A fitted model's guesses for real and hypothetical materials

With ML-DFT-HSE06, we obtain for Pb4CrZn11Te16 (#139) an estimated energy band gap of 0.60 eV.
With ML-DFT-HSE06, we obtain for K2TaF7 (C2/c) an estimated energy band gap of 7.80 eV.